Machine-learning estimates, not calculations

* NiO(100) grown on SnF4(001): surrogate r²SCAN+rVV10 work of separation per unit area 1 J m-2
* Fm-3m Au(100) on R-3m Ti5Al2C3(0001): surrogate r²SCAN+rVV10 work of separation per unit area 4.4 J m-2
* SiC2N4(110) grown on CuAlSe2(110): surrogate r²SCAN+rVV10 work of separation per unit area 0.5 J m-2
* Ag2BaSnSe4(010) grown on GaGeTe(0001): surrogate r²SCAN+rVV10 work of separation per unit area 0.3 J m-2
* R-3m Ti5Al2C3(0001) on Pm-3m LuMg(111): surrogate r²SCAN+rVV10 work of separation per unit area 2.9 J m-2
* NiSi2(111) grown on Na3P(0001): surrogate r²SCAN+rVV10 (remark: this method failed a lab check: work of separation) work of separation per unit area 0.8 J m-2
* film of Na(110) on Sn-terminated Ti2SnC(0001): surrogate r²SCAN+rVV10 (remark: this method has passed no lab check, and failed one on pairs that react) interface separation energy 1.4 J m-2
* body-centered cubic W(111) grown on NiGe(101): surrogate r²SCAN+rVV10 work of separation per unit area 4 J m-2